nickel disilicide (111) covered by niobium-tin (110) by ML-r²SCAN+rVV10 → V_CPD -0.89 eV
SrHfN2 [P6_3/mmc, no. 194], at a temperature of 300 K by ML-r2SCAN → volumetric heat capacity at constant volume 2.41 MJ/(m³ K)
Ti8Sb6I3N3O4 [C2/c, no. 15] by ML-r2SCAN → product of resistivity and electron mean free path along the most favourable axis 20.2 ×10⁻¹⁶ Ω m²
AgMgInSe3 [Cm] by ML-r²SCAN+rVV10 → C12 33 GPa
Bi-Mg-Al-Si-O glass (cation ratio Bi:Mg:Al:Si = 30:28:26:16) by ML-r²SCAN+rVV10 (remark: a learned potential made the glass) → average distance between bonded atoms 2.009 angstrom
LiCu(SO4)2 [P-1, no. 2], at a temperature of 300 K by ML-r2SCAN → lattice thermal conductivity at a crystallite size of 100 nm 2.05 W m-1 K-1
Sr2CaGeO4 [I-42m, no. 121] by ML-r2SCAN → mean longitudinal optical phonon energy 45.5 meV
Tl2Au4Se4S3O2 [P-1] by ML-r²SCAN+rVV10 → electron density-of-states effective mass 0.87 m_e
Ba4Nb2O9 [P2_1/c, no. 14], Va_Nb defect, in the growth limit that most favours this defect by ML-r²SCAN with HSE06 band edges (remark: further charges may be stable) → formation energy in the 0 charge state with the Fermi level at the valence band maximum 3.89 eV
ZnSn2O5 [Cmcm], Ti on Sn's site, in the growth that favours it most by ML-r²SCAN with HSE06 band edges (remark: further charges may be stable) → formation energy in the -1 charge state with the Fermi level at the valence band maximum 3.55 eV
Ba9Sr4La3SiPd3 [P-4m2] by ML-r2SCAN → volume per atom 47.1 Å^3/atom
ZrNbN2 [P6_3/mmc, no. 194] by ML-r2SCAN → reflectance at a wavelength of 550 nm 46.0 %